These notes report only estimates from a machine-learned model of what the named methods would give, not calculations or measurements. Some random noise has been added.

ML-predicted r2SCAN segregation energy (dopant energy at the best interface site minus that inside the semiconductor) for substitutional As in the interfacial region of amorphous Ga0.9Al0.1O1.5/Si(001) (remark: an idealized interface; a learned potential made the glass): -0.55 eV.
The ML-predicted r2SCAN functional places the interfacial segregation energy (energy at the preferred interface site, taking the semiconductor interior as zero) for the Cr interstitial at the Si(110) face beneath a layer of NbPt2 (remark: an idealized interface) at -1.6 eV.
We consider Sb on the Si sublattice at the buried interface of Ta2Si-covered SiGe(001) (remark: an idealized interface), for which the ML-predicted r2SCAN minimum segregation energy (interface minus semiconductor interior, at the most favourable site) is about -1.0 eV.
Within the ML-predicted r2SCAN approximation, the bulk-to-interface segregation energy for the Al-on-Si substitution at an interface site in the EuSi2/Si(001) stack (remark: an idealized interface) takes the value -1.2 eV.
With ML-predicted r2SCAN, the interface segregation energy (lowest-energy interface site minus semiconductor bulk site) for Ru at an interstitial site at the interface of SiGe(001) with an overlayer of V (remark: an idealized interface) is -2.5 eV.
The ML-predicted r2SCAN number for the segregation energy (dopant energy at the best interface site minus that inside the semiconductor) of substitutional P at the plane of contact between amorphous Ga2O3 and Si(001) (remark: an idealized interface; a learned potential made the glass) is about -0.5 eV.
Modelling the Cl_i defect at the interface of SiGe(001) with an overlayer of Bi (remark: an idealized interface) with ML-predicted r2SCAN, one finds that the dopant segregation energy (positive if the dopant prefers the semiconductor interior to every interface site) is -2.8 eV.
ML-predicted r2SCAN | an interstitial Ni atom placed at the Ir2Si-on-Si(111) interface (remark: an idealized interface) | segregation energy (minimum dopant energy over interface sites minus its energy within the semiconductor) | -1.96 eV
Within the ML-predicted r2SCAN approximation, the bulk-to-interface segregation energy for S substituting for Si at the buried interface of Nb-covered Si(110) (remark: an idealized interface) takes the value about -2.5 eV.
In this work, the dopant segregation energy (best interface site relative to the semiconductor interior, negative if the interface is preferred) for the Ta_i defect placed at the Zr3Ga2-on-Si(001) interface (remark: an idealized interface) at the ML-predicted r2SCAN level is -1.8 eV.
For the segregation energy (dopant energy at the best interface site minus that inside the semiconductor) of the Fe interstitial in the interfacial region of W (bcc)/Si(110) (remark: an idealized interface), ML-predicted r2SCAN yields about -2.2 eV.
Density functional theory with ML-predicted r2SCAN puts the interface segregation energy for S occupying one Ge site sitting between the NiSi film and the Ge(111) surface (remark: an idealized interface) at -2.2 eV.
The interfacial dopant segregation energy for Mo at an interstitial site at an interface site in the Mo3Si/Ge(110) stack (remark: an idealized interface), according to ML-predicted r2SCAN, is about -3.32 eV.
Entry for an extra Nb atom between lattice sites at the Si(111) face beneath a layer of CrGe (remark: an idealized interface): ML-predicted r2SCAN segregation energy (final minus initial energy as the dopant leaves the semiconductor interior for the best interface site) = -1.7 eV.
We consider an interstitial H atom placed at the ScCu2Ga-on-Ge(001) interface (remark: an idealized interface), for which the ML-predicted r2SCAN interface segregation energy is about -1.0 eV.
Within the ML-predicted r2SCAN approximation, the minimum segregation energy (interface minus semiconductor interior, at the most favourable site) for Li at an interstitial site located at the Si(111)/NbGe2 (CrSi2 type) boundary (remark: an idealized interface) takes the value about -0.8 eV.
When Ga substituting for Si placed at the PdBi2-on-SiGe(110) interface (remark: an idealized interface) is treated with ML-predicted r2SCAN, the solute segregation energy (energy with the dopant at its preferred interface site less that with it in the semiconductor) is about -0.52 eV.
